Approximate values: calculated results with some random noise added.

Density functional theory with approximate r2SCAN meta-GGA puts the partitioning energy (bulk Ge minus bulk Si0.25Ge0.75) for Bi substituting for Ge or Si at the interface of Ge grown on Si0.25Ge0.75(001) (1.59×10¹⁴ cm⁻²) (remark: the alloy is an ordered stand-in) at 0.0 eV.
Next is an interfacial Mn impurity occupying the Al, Ga or In site in the In0.5Al0.5As-on-In0.5Ga0.5As(001) heterostructure (1.44×10¹⁴ cm⁻²), where approximate r2SCAN meta-GGA puts the impurity energy difference (In0.5Al0.5As bulk minus In0.5Ga0.5As bulk) at about 0.15 eV.
If you need the impurity energy difference (AlN bulk minus GaN bulk) for interfacial N-site Bi in the AlN/GaN(0001) heterostructure (2.85×10¹⁴ cm⁻²), approximate r2SCAN meta-GGA gives 2.23 eV.
What does approximate HSE06 hybrid DFT give for the solute partitioning energy from silicon into Si0.5Ge0.5 of In in place of Ge or Si at the interface of Si0.5Ge0.5 on Si(110) (1.19×10¹⁴ per cm²) (remark: the alloy is an ordered stand-in)? about -0.27 eV.
The approximate HSE06 hybrid DFT data give the partitioning energy (bulk Ge minus bulk Si) for Al substituting for Ge or Si at the Ge/Si(110) heterointerface (1.59×10¹⁴ cm⁻²) as about -0.83 eV.
Estimated impurity energy difference (In0.5Al0.5P bulk minus In0.5Ga0.5P bulk) for interfacial P-site O in the In0.5Al0.5P/In0.5Ga0.5P(001) heterostructure (1.55×10¹⁴ cm⁻²) (approximate r2SCAN meta-GGA): about -0.84 eV.
In the case of C in place of As at the interface of Al0.25Ga0.75As on GaAs(001) (1.56×10¹⁴ per cm²), the impurity energy difference (Al0.25Ga0.75As bulk minus GaAs bulk) from approximate HSE06 hybrid DFT is about -0.07 eV.
Next is B substituting for Ge or Si at the Si0.5Ge0.5/Si(001) heterointerface (1.69×10¹⁴ cm⁻²) (remark: the alloy is an ordered stand-in), where approximate r2SCAN meta-GGA puts the solute partitioning energy from silicon into Si0.5Ge0.5 at -0.22 eV.
Question: For the Si0.5Ge0.5/Si(110) heterojunction with F incorporated interstitially at the interface (1.19×10¹⁴ cm⁻²) (remark: the alloy is an ordered stand-in), what is the solute partitioning energy from silicon into Si0.5Ge0.5 in approximate r2SCAN meta-GGA? Answer: about -0.09 eV.
